| Compound | Space group | System | Theory | Remark | Result |
|---|---|---|---|---|---|
| VY$_2$PO$_8$ | I4$_1$/amd | $\mathrm{N_{O}}$ defect | ML-DFT-HSE06 | further charges may be stable | (0/+) donor level above the valence band 1.34 eV |
| Ta2MoOs | Fm-3m | neutral Ta vacancy, Ta-rich | ML-DFT-r2SCAN | - | E$_f$ 4.10 eV |
| Fm-3m Ca(100) on Pa-3 PtP2(100) | - | - | ML-r2SCAN+rVV10 with HSE06 band edges | this method failed a lab check | n-type SBH 1.02 eV |
| Pt(001) on NaCl(110) (rock salt structure) | - | - | ML-r2SCAN+rVV10 | this method failed a lab check | W$_{sep}$ 0.74 J/m2 |
| SnCu$_2$Sr$_2$ | C2/c | - | ML-DFT-r2SCAN | - | compression modulus 44.5 GPa |
| Tl$_2$SH$_2$O | Pm | (0 1 1)-oriented surface | ML-r2SCAN+rVV10 | - | surface energy γ 0.28 J/m2 |
| Ba$_2$Bi$_2$O$_5$ homobilayer | - | - | ML-r2SCAN+rVV10 | this method failed a lab check | work of separation W$_{sep}$ 0.370 J/m2 |
| MgIn2SnAs4 | I-42m | Sn migration by the vacancy mechanism, charge: 2, path: the easiest | ML-HSE06 on a learned potential's paths | - | diffusion barrier 1.66 eV |
| Mg$_{15}$CdAg$_3$Sb$_4$Pd$_5$ | P4/nmm | - | ML-DFT-HSE06 | - | predicted band gap E$_g$ 0.00 eV |
| Mg6Zn3Bi2Te4Se2 | C2 | - | ML-DFT-r2SCAN | - | optical permittivity ε$_{opt}$ 6.75 |
| non-crystalline Ga$_{25}$S$_{35}$Se$_{33}$Ta$_7$ | - | - | ML-r2SCAN with HSE06's shift | a learned potential made the glass; this method failed a lab check | predicted Tauc band gap 1.63 eV |
| Bi$_4$Ag$_{15}$Li$_5$Se$_{16}$ | P2$_1$ | - | ML-DFT-r2SCAN | - | effective mass of holes 1.39 mₑ |
| bcc V(110) on hexagonal BeO(10$\bar{1}$0) | - | - | ML-r2SCAN+rVV10 with HSE06 band edges | this method failed a lab check | n-type SBH 4.63 eV |
| amorphous As57Sc36Y7 oxynitride with 6% N | - | - | ML-DFT-HSE06 | a learned potential made the glass | predicted gap with tail states 4.41 eV |
| ML InSe on an Ir(110) electrode | - | - | ML-r2SCAN+rVV10 with HSE06 band edges | this method failed a lab check | n-type SBH 0.70 eV |
| amorphous As oxynitride with 32% N | - | - | ML-DFT-r2SCAN | a learned potential made the glass | static k value 10.8 |
| monoclinic Nb$_6$C$_5$(021) on hexagonal NbAu$_2$(10$\bar{1}$0) | - | - | ML-r2SCAN+rVV10 | this method failed a lab check | W$_{sep}$ 4.16 J/m2 |
| columbite MgNb$_2$O$_6$(100) on monoclinic BiVO$_4$(010) | - | - | ML-r2SCAN+rVV10 with HSE06 band edges | - | valence band offset ΔE$_v$ (positive if lower in BiVO$_4$) -0.14 eV |
| RhGa$_5$ | P6/mmm | - | ML-DFT-r2SCAN | - | modulus of rigidity 32.3 GPa |
| BaAu2Al2 | I4/mmm | (110) surface | ML-DFT-r2SCAN | - | electron work function 3.23 eV |
| NiCuBiO$_4$ | Imma | (0 1 5)-oriented surface | ML-DFT-r2SCAN | - | electron work function 5.03 eV |
| Rh$_4$Ga$_6$Nb | Pmmn | (0 2 1)-oriented surface | ML-DFT-r2SCAN | - | surface energy γ 1.49 J/m2 |
| Pt$_2$La$_2$Si | Immm | (0 1 1)-oriented surface | ML-DFT-r2SCAN | - | electron work function 2.54 eV |
| cubic Cu$_3$Au(110) on zircon-type HfSiO$_4$(101) | - | - | ML-r2SCAN+rVV10 with HSE06 band edges | this method failed a lab check | n-type SBH 3.61 eV |
| Al$_3$GaTe$_6$ | P$\bar{1}$ | - | ML-DFT-r2SCAN | - | optical permittivity ε$_{opt}$ 6.89 |
| amorphous Al49Pb20Zr20Co11 oxide | - | - | ML-r2SCAN+rVV10 | a learned potential made the glass | mass density ρ$_m$ 5.17 g/cm3 |
| Au$_4$Bi$_8$NiMn | R$\bar{3}$m | - | ML-r2SCAN+rVV10 | - | predicted band gap E$_g$ 0.00 eV |
| Zn$_{12}$Cu$_7$Ca$_2$ | P$\bar{3}$ | - | ML-DFT-r2SCAN | - | predicted band gap E$_g$ 0.00 eV |
| AgTa$_{0.75}$Sb$_{0.25}$O$_3$/Sr$_{0.5}$Pb$_{0.5}$SnO$_3$ heterostructure, strained to BaZr$_{0.5}$Sn$_{0.5}$O$_3$ (001) | - | - | an ML model of a dielectric-dependent hybrid + SOC | this method failed a lab check | valence band offset ΔE$_v$ (positive if lower in Sr$_{0.5}$Pb$_{0.5}$SnO$_3$) -0.03 eV |
| Sn$_3$Ti$_6$N$_2$ | I4/mmm | (0 0 1)-oriented surface | ML-DFT-r2SCAN | - | electron work function 4.42 eV |
| non-crystalline As$_{36}$S$_{12}$Se$_6$Si$_{16}$Te$_{30}$ | - | - | ML-r2SCAN+D3 | a learned potential made the glass | formation energy -0.04 eV/atom |
| InPbRbCl$_6$ | P$\bar{3}$1c | $\mathrm{O_{Cl}}$ defect | ML-DFT-HSE06 | further charges may be stable | (-/0) acceptor level above the valence band 1.86 eV |